A fitted model's guesses for materials that may not exist (not first-principles results):

Q: What does ML-r²SCAN+rVV10 give for monoclinic Li2La(O2)2 (#12)?
A: The shear modulus is 32.5 GPa.

Task: estimate the ML-r²SCAN result for Mg2Ru2SnSb (P-4m2).
Answer: shear modulus 47.4 GPa

Task: estimate the ML-r²SCAN result for tetragonal BaCaF4 (#141).
Answer: shear modulus 26.7 GPa

Q: What does ML-r²SCAN give for trigonal MgAg2ZnAl (#156)?
A: The shear modulus is 36.2 GPa.

Task: estimate the ML-r²SCAN result for LuMo4Zn (P63mc).
Answer: shear modulus 66 GPa

Task: estimate the ML-r²SCAN result for rhombohedral SrYb2Al6Sn2Sb4O18 (#166).
Answer: shear modulus 51 GPa

Q: What does ML-r²SCAN give for tetragonal copper(II) chloride (CuCl2) (#85)?
A: The shear modulus is 8.6 GPa.

Q: What does ML-r²SCAN+U give for triclinic RbLi7Cr8O16 (#2)?
A: The shear modulus is 83 GPa.

Q: What does ML-r²SCAN give for Ru3VO6 (P-1)?
A: The shear modulus is 98 GPa.

Task: estimate the ML-r²SCAN result for hexagonal LaCa2Ni6 (#191).
Answer: shear modulus 38.1 GPa

Task: estimate the ML-r²SCAN+U+rVV10 result for rhombohedral EuMn16Ge15O48 (#146).
Answer: shear modulus 71 GPa

Q: What does ML-r²SCAN give for monoclinic Mg4HfS6 (#12)?
A: The shear modulus is 44.1 GPa.

Task: estimate the ML-r²SCAN result for rhombohedral Mn6ThPdMg2Al10 (#160).
Answer: shear modulus 64 GPa

Task: estimate the ML-r²SCAN result for hexagonal U3Cu2PdSb3 (#189).
Answer: shear modulus 38.8 GPa

Task: estimate the ML-r²SCAN result for monoclinic Zr2YGa3 (#8).
Answer: shear modulus 63 GPa

Q: What does ML-r²SCAN+rVV10 give for monoclinic Ba3Ca2In2AsN6 (#7)?
A: The shear modulus is 31.3 GPa.

Q: What does ML-r²SCAN+rVV10 give for rhombohedral Cu3Al4AsS6 (#146)?
A: The shear modulus is 38.3 GPa.

Q: What does ML-r²SCAN+rVV10 give for monoclinic SrAuSbSe3 (#11)?
A: The shear modulus is 19.7 GPa.

Q: What does ML-r²SCAN give for orthorhombic Cs3Cu2Ag4Au9 (#65)?
A: The shear modulus is 18.3 GPa.

Task: estimate the ML-r²SCAN+rVV10 result for rhombohedral BaSnS2 (#166).
Answer: shear modulus 25.9 GPa

Q: What does ML-r²SCAN give for tetragonal TaRh3Ga2 (#123)?
A: The shear modulus is 105 GPa.

Task: estimate the ML-r²SCAN+rVV10 result for tetragonal Pd5SbSe2 (#139).
Answer: shear modulus 24.1 GPa

Q: What does ML-r²SCAN give for trigonal K2Ge6Se3O6 (#162)?
A: The shear modulus is 19.3 GPa.

Q: What does ML-r²SCAN give for La2Pr3Cu4P10Ir6 (P-1)?
A: The shear modulus is 66 GPa.

Task: estimate the ML-r²SCAN result for Sc4GeBiSe2 (P2/m).
Answer: shear modulus 48.7 GPa

Task: estimate the ML-r²SCAN+rVV10 result for Be2Si4SnAs4P4 (P-1).
Answer: shear modulus 57 GPa

Task: estimate the ML-GGA-PBEsol result for monoclinic Dy2(SO3)2(SO4)·2H2O (#15).
Answer: shear modulus 30.5 GPa

Task: estimate the ML-r²SCAN+rVV10 result for monoclinic Cs3RbAl2SnSi (#9).
Answer: shear modulus 6.9 GPa

Q: What does ML-r²SCAN give for trigonal AlCu2Ge4Au2 (#164)?
A: The shear modulus is 22.6 GPa.

Task: estimate the ML-r²SCAN result for triclinic TiInBiSbO6 (#1).
Answer: shear modulus 37.7 GPa

Q: What does ML-r²SCAN give for orthorhombic La3GaO6 (#36)?
A: The shear modulus is 48.3 GPa.

Q: What does ML-r²SCAN give for Hf2(BO4)(PO4) (I-4)?
A: The shear modulus is 126 GPa.